Neural-network predictions for known or invented materials (not simulated directly)

* Na2MgGeS4 (I-4), (110) surface: ML-DFT-r2SCAN surface energy per unit area 0.50 J/m²
* IrSi2C2 (#166), (0001) facet: ML-DFT-r2SCAN surface energy per unit area 1.19 J/m²
* K2Rh2USe6 (#12), (100) facet: ML-r²SCAN+rVV10 surface energy per unit area 0.47 J/m²
* Ru8Si (#148), (3-2-12) facet: ML-DFT-r2SCAN surface energy per unit area 2.51 J/m²
* RbOs(BO3)2 (R-3), (10-17) surface: ML-DFT-r2SCAN surface energy per unit area 0.69 J/m²
* KCuCl3 (#14), (111) facet: ML-r²SCAN+U surface energy per unit area 0.17 J/m²
* VNiRuIr (#47), (010) facet: ML-DFT-PBEsol surface energy per unit area 3.12 J/m²
* K2SrSi2O6 (#15), (010) facet: ML-DFT-r2SCAN surface energy per unit area 0.66 J/m²
* Hg7P6Br4 (#14), (10-2) facet: ML-DFT-r2SCAN surface energy per unit area 0.35 J/m²
* PtTe6 (#148), (11-20) facet: ML-r²SCAN+rVV10 surface energy per unit area 0.36 J/m²
* Tc2Ga3Si (P4mm), (001) surface: ML-DFT-r2SCAN surface energy per unit area 1.30 J/m²
* AlSnSb (#186), (20-23) facet: ML-r²SCAN+rVV10 surface energy per unit area 0.75 J/m²